Crystal; Functional; Remark; Zero-frequency dielectric constant
amorphous W89Sc11 oxide; ML-DFT-r2SCAN; a learned potential made the glass; 10.8
amorphous 53.8Y2O3·38.5ZrO2·7.7SiO2; ML-DFT-r2SCAN; a learned potential made the glass; 19.2
a-Si0.38La0.32B0.3O0.612N0.719; ML-DFT-r2SCAN; a learned potential made the glass; 13.7
amorphous 51ZnO·44.8SnO2·4.2Sc2O3; ML-DFT-r2SCAN; a learned potential made the glass; 14.9
a-Al0.67La0.33O1.206N0.196; ML-DFT-r2SCAN; a learned potential made the glass; 14.8
amorphous Si46H37N17 at 2.065 g/cm³; ML-DFT-r2SCAN; a learned potential made the glass; 8.7
amorphous Zn70Mo13Mg13W4 oxide; ML-DFT-r2SCAN; a learned potential made the glass; 14.4
a-(TiO2)0.932(Lu2O3)0.047(ZrO2)0.021; ML-DFT-r2SCAN; a learned potential made the glass; 29.7
amorphous Sb29Te37Se34; ML-DFT-r2SCAN; a learned potential made the glass; 37.0
a-Sr46Sb37Te17; ML-DFT-r2SCAN; a learned potential made the glass; 19.5
amorphous Al52Y34Zr14 oxide; ML-DFT-r2SCAN; a learned potential made the glass; 14.2
amorphous 42.9ZrO2·38.1SrO·19La2O3; ML-DFT-r2SCAN; a learned potential made the glass; 20.4
a-Ga17Ag7Ge40Te36; ML-DFT-r2SCAN; a learned potential made the glass; 25.3
a-Ge30Te33Se37; ML-DFT-r2SCAN; a learned potential made the glass; 14.6
a-Si0.72Al0.28O0.744N0.744; ML-DFT-r2SCAN; a learned potential made the glass; 7.40
a-(SnO2)0.522(ZnO)0.367(In2O3)0.111; ML-DFT-r2SCAN; a learned potential made the glass; 15.0
a-Ge28Te14Se58; ML-DFT-r2SCAN; a learned potential made the glass; 9.8
amorphous 24.7La2O3·39HfO2·31.2SiO2·5.2Ta2O5; ML-DFT-r2SCAN; a learned potential made the glass; 16.9
amorphous Mo78Na22 oxide; ML-DFT-r2SCAN; a learned potential made the glass; 11.7
amorphous 74SiO2·26CaO; ML-DFT-r2SCAN; a learned potential made the glass; 6.16
a-(SiO2)0.883(K2O)0.089(Al2O3)0.028; ML-DFT-r2SCAN; a learned potential made the glass; 4.88
a-Zn0.36Mg0.28Y0.25Al0.11O0.888N0.195; ML-DFT-r2SCAN; a learned potential made the glass; 14.0
a-Sb33P11Te35Se21; ML-DFT-r2SCAN; a learned potential made the glass; 37.7
a-Hf0.4Si0.34B0.26O1.225N0.43; ML-DFT-r2SCAN; a learned potential made the glass; 10.4